Rough figures, taken from calculations and perturbed at random.

With exchange and correlation described by approximate DFT-r2SCAN, the migration barrier along [0 0 1] for interstitial Ar (Ar_i) diffusion in α-quartz silica (P3221, trigonal, q=0) is 0.0 eV.
If approximate DFT-HSE06 is used for diffusion of O-site N via O vacancies in monoclinic zirconia (P21/c, monoclinic, q=+1), the resulting E_mig within the (1 0 0) plane is about 1.63 eV.
In the case of interstitial N (N_i) diffusion in diamond-cubic carbon (Fd-3m, cubic, q=0, unpaired electrons: 1), the 3D migration energy barrier Em from approximate DFT-HSE06 is about 1.50 eV.
Using approximate DFT-r2SCAN, we find that the 3D migration energy barrier Em for Re migration by the vacancy mechanism in Co (P63/mmc, hcp, on Co's site, paired with a vacancy of Co) is about 1.16 eV.
Within the approximate DFT-HSE06 approximation, the 3D migration energy barrier Em for In migration by the vacancy mechanism in CaF2 (Fm-3m, fluorite-type, on Ca's site, paired with a vacancy of Ca, charge -1) takes the value about 2.14 eV.
The approximate DFT-r2SCAN result for the migration barrier along [0 0 1] of interstitial Au (Au_i) diffusion in β-silicon nitride (P63/m, hexagonal, q=+1) is about 0.1 eV.
The approximate DFT-HSE06 number for the E_mig within the (0 0 1) plane of interstitial Cu (Cu_i) diffusion in bulk 2H-tungsten disulfide (P63/mmc, hexagonal, q=+1) is 0.7 eV.
The approximate DFT-HSE06 number for the 3D migration energy barrier Em of interstitial Zn (Zn_i) diffusion in rhombohedral lanthanum aluminate (R-3c, rhombohedral, q=+2) is 0.73 eV.
Approximate DFT-HSE06 3D migration energy barrier Em for vanadium migration by the interstitial mechanism in SrTiO3 (I4/mcm, tetragonal, charge +5): 2.1 eV.
The predicted migration barrier along [0 1 0] for N migration by the vacancy mechanism in ZrO2 (P21/c, monoclinic, on O's site, paired with a vacancy of O, charge -1), using approximate DFT-r2SCAN, is about 2.74 eV.
Evaluating the 3D migration energy barrier Em for diffusion of Au-site Pd via Au vacancies in fcc gold (Fm-3m, cubic) with approximate DFT-r2SCAN gives about 1.1 eV.
